Values estimated by a neural network for real and hypothetical materials (not first-principles results).

CaLa4Cu2S8 (P21/m) / ML-r2SCAN+rVV10 / constant-volume specific heat (Cv, 298 K) 0.357 kJ/(kg K)
Cu2Se3 (P63/mmc) / ML-r2SCAN+rVV10 / constant-volume specific heat (Cv, 298 K) 0.330 kJ/(kg K)
IrPtGa3 (Pnc2) / ML-r2SCAN meta-GGA / constant-volume specific heat (Cv, 298 K) 0.200 kJ/(kg K)
cubic ScBiCa₂O₆ (Fm3̄m) / ML-r2SCAN meta-GGA / constant-volume specific heat (Cv, 298 K) 0.466 kJ/(kg K)
tetragonal BiSrBaF₂ (I4mm) / ML-r2SCAN+rVV10 / constant-volume specific heat (Cv, 298 K) 0.254 kJ/(kg K)
La2TiO5 (Cmcm) / ML-r2SCAN meta-GGA / constant-volume specific heat (Cv, 298 K) 0.405 kJ/(kg K)
GdLu2Fe3O9 (Pnma) / ML-r2SCAN+U / constant-volume specific heat (Cv, 298 K) 0.365 kJ/(kg K)
trigonal VAlGaF₆ (P312) / ML-r2SCAN+U / constant-volume specific heat (Cv, 298 K) 0.697 kJ/(kg K)
Ba2SrZrH2O4 (P21/c) / ML-r2SCAN meta-GGA / constant-volume specific heat (Cv, 298 K) 0.367 kJ/(kg K)
tetragonal RbAlCu₂Te₄ (I4̄2m) / ML-r2SCAN+rVV10 / constant-volume specific heat (Cv, 298 K) 0.252 kJ/(kg K)
orthorhombic Zn₂NF (Pna2₁) / ML-r2SCAN meta-GGA / constant-volume specific heat (Cv, 298 K) 0.501 kJ/(kg K)
orthorhombic Sn₂Nb₂Y₄O₁₃ (Pnnm) / ML-r2SCAN+U / constant-volume specific heat (Cv, 298 K) 0.417 kJ/(kg K)
monoclinic PdBa₆Se₅ (C2/m) / ML-r2SCAN+rVV10 / constant-volume specific heat (Cv, 298 K) 0.219 kJ/(kg K)
hexagonal AcF₃ (P6₃/m) / ML-r2SCAN meta-GGA / constant-volume specific heat (Cv, 298 K) 0.325 kJ/(kg K)
orthorhombic MnCaF₆ (Fmm2) / ML-r2SCAN+U / constant-volume specific heat (Cv, 298 K) 0.780 kJ/(kg K)
orthorhombic AlCo₃SiNi₉B₈ (Pmmn) / ML-r2SCAN meta-GGA / constant-volume specific heat (Cv, 298 K) 0.497 kJ/(kg K)